Calculated results with some random noise added

We ran approximate HSE06 on C on Ga's site next to O on N's site in wurtzite GaN [P63mc] and found that its E<sub>bind</sub> (positive means attraction) for neutral defects is 1.61 eV.
When substitutional In paired with substitutional Zn in c-elemental silicon is calculated with approximate HSE06, the E<sub>bind</sub> (positive means attraction) for neutral defects is 1.49 eV.
We ran approximate HSE06 on F at the C position paired with interstitial N in 4H-carborundum [P6<sub>3</sub>mc] (remark: F_C–N_i can rearrange into a lower defect; N_i can rearrange into a lower defect) and found that its E<sub>bind</sub> (positive means attraction) for (F<sub>C</sub>–N<sub>i</sub>)<sup>•</sup> formed from F<sub>C</sub><sup>•</sup> + N<sub>i</sub><sup>×</sup> is 4.21 eV.
We ran approximate HSE06 on Ag at the Cd position paired with Cl at the Te position in zinc blende cadmium(II) telluride and found that its E<sub>bind</sub> (positive means attraction) for (Ag<sub>Cd</sub>–Cl<sub>Te</sub>)<sup>×</sup> formed from Ag<sub>Cd</sub>′ + Cl<sub>Te</sub><sup>•</sup> is 0.11 eV.